Surrogate-model predictions

Q: What does estimated r²SCAN+rVV10 give for P63mc MoN(11-20) on Pm-3m SrHg(110)?
A: The work of separation is 2.04 J/m².

Task: estimate the estimated r²SCAN+rVV10 result for Fm-3m Pt(111) on top of Fm-3m HfN(100).
Answer: work of separation 4.29 J/m²

Task: estimate the estimated r²SCAN+rVV10 result for Cmcm V2B3(010) on top of I-42d CdSnP2(100) (remark: this method failed a lab check: work of separation).
Answer: work of separation 2.76 J/m²

Q: What does estimated r²SCAN+rVV10 give for Cmcm NiB(110) on top of Fm-3m Cu(110)?
A: The work of separation is 3.04 J/m².

Q: What does estimated r²SCAN+rVV10 give for I41md TaAs(001) on top of I-42d CaGeN2(001) (remark: this method failed a lab check: work of separation)?
A: The work of separation is 3.25 J/m².

Task: estimate the estimated r²SCAN+rVV10 result for R-3c Ni3C(10-14) on I-4 BAsO4(100) (remark: this method failed a lab check: work of separation).
Answer: work of separation 1.98 J/m²

Task: estimate the estimated r²SCAN+rVV10 result for Pnma Co2Si(100) on top of P6/mmm La10Si8O3(10-10).
Answer: work of separation 3.77 J/m²

Q: What does estimated r²SCAN+rVV10 give for I41md TaAs(103) on top of Fm-3m Al(110)?
A: The work of separation is 1.64 J/m².

Task: estimate the estimated r²SCAN+rVV10 result for Pm-3m SmRh(110) on top of Fd-3m Lu2Ti2O7(110) (remark: this method failed a lab check: work of separation).
Answer: work of separation 1.64 J/m²

Q: What does estimated r²SCAN+rVV10 give for Fm-3m Pb(100) on top of I-42d AgGaTe2(110) (remark: this method failed a lab check: work of separation)?
A: The work of separation is 0.5 J/m².

Q: What does estimated r²SCAN+rVV10 give for Pnma SrRuO3(010) on top of I41/amd Sn(100)?
A: The work of separation is 1.77 J/m².

Task: estimate the estimated r²SCAN+rVV10 result for Fm-3m InTe(100) on top of Fm-3m Al(100).
Answer: work of separation 0.9 J/m²

Task: estimate the estimated r²SCAN+rVV10 result for Pm-3m MgPd(111) on top of I4/m Ga2Te5(101) (remark: this method failed a lab check: work of separation).
Answer: work of separation 1.8 J/m²

Q: What does estimated r²SCAN+rVV10 give for R-3m NiCl2(0001) on P41212 TeO2(110)?
A: The work of separation is 0.19 J/m².

Task: estimate the estimated r²SCAN+rVV10 result for Im-3m Nb(110) on top of P6/mmm YSi2(11-20).
Answer: work of separation 3.11 J/m²

Task: estimate the estimated r²SCAN+rVV10 result for R-3m TlSbTe2(0001) on Fm-3m PbTe(111).
Answer: work of separation 0.73 J/m²

Task: estimate the estimated r²SCAN+rVV10 result for P42/mnm NiF2(110) on Fm-3m CeO2(111).
Answer: work of separation 0.81 J/m²

Task: estimate the estimated r²SCAN+rVV10 result for I4/mcm Ta2Si(112) on top of Im-3m Li(111).
Answer: work of separation 2.32 J/m²

Task: estimate the estimated r²SCAN+rVV10 result for Pnnm OsSb2(010) on top of F-43m BAs(111)B.
Answer: work of separation 2.2 J/m²

Q: What does estimated r²SCAN+rVV10 give for P63mc MoN(10-10) on top of I-4 ZnGa2Te4(100) (remark: this method failed a lab check: work of separation)?
A: The work of separation is 0.97 J/m².

Q: What does estimated r²SCAN+rVV10 give for P4/mmm NbIr(101) on top of P63mc MoN(10-11)?
A: The work of separation is 4.2 J/m².

Q: What does estimated r²SCAN+rVV10 give for P63/mmc AgCoO2(10-10) on top of F-43m AlAs(110)?
A: The work of separation is 1.27 J/m².

Q: What does estimated r²SCAN+rVV10 give for I4/mcm V5Si3(100) on Pm-3m ScPt(110)?
A: The work of separation is 3.4 J/m².

Task: estimate the estimated r²SCAN+rVV10 result for P63/mcm Ta5N6(0001) on top of Fm-3m PtSn2(111).
Answer: work of separation 2.06 J/m²

Task: estimate the estimated r²SCAN+rVV10 result for Immm CsS(010) on top of P63/mmc Li3As(10-10).
Answer: work of separation 0.35 J/m²

Q: What does estimated r²SCAN+rVV10 give for Fd-3m C(110) on top of F-43m CuI(110)?
A: The work of separation is 1.19 J/m².

Task: estimate the estimated r²SCAN+rVV10 result for I41md NbP(001) on top of Fd-3m MgCu2(110).
Answer: work of separation 3.88 J/m²

Q: What does estimated r²SCAN+rVV10 give for Imm2 Cu2SnTe3(010) on C2221 Y3TaO7(100) (remark: this method failed a lab check: work of separation)?
A: The work of separation is 0.76 J/m².

Task: estimate the estimated r²SCAN+rVV10 result for P6/mmm TiB2(10-12) on C2/m BaBiO3(10-1) (remark: this method failed a lab check: work of separation).
Answer: work of separation 4.27 J/m²

Q: What does estimated r²SCAN+rVV10 give for P63/mmc Lu(10-11) on P63/mmc Tm(10-11)?
A: The work of separation is 2.58 J/m².

Task: estimate the estimated r²SCAN+rVV10 result for P21/m TaSe3(001) on Pm-3m NbIr3(110).
Answer: work of separation 2.47 J/m²

Task: estimate the estimated r²SCAN+rVV10 result for Im-3m K(110) on top of Fd-3m YRh2(110).
Answer: work of separation 1.14 J/m²